Surrogate-model predictions

- hexagonal YB$_{2}$(10$\bar{1}$0)/orthorhombic Sb$_{2}$Se$_{3}$(101) junction: ML-r2SCAN+rVV10 (remark: this method failed a lab check: work of separation) work of separation W$_{sep}$ 2.77 J m-2
- CaF2-type NiSi$_{2}$(111)/orthorhombic LaRh(010) junction: ML-r2SCAN+rVV10 work of separation W$_{sep}$ 2.3 J m-2